Predictions of a model fitted to DFT (not simulated directly):

Calculations on YIr$_3$As [Pc] with ML-r2SCAN yield a localised surface plasmon Q factor (−ε$_1$/ε$_2$) for 633 nm light of 0.03.